Calculated results with some random noise added

GaN in P63mc, Si migration by the vacancy mechanism, wurtzite, on Ga's site, paired with a vacancy of Ga, charge -2
functional: approximate r2SCAN
migration enthalpy (within the (0 0 1) plane): 3.62 eV

θ-alumina, interstitial vanadium diffusion, charge state +3, unpaired electrons: 2
functional: approximate DFT-r2SCAN
ΔEm ([0 1 0] direction): 0.55 eV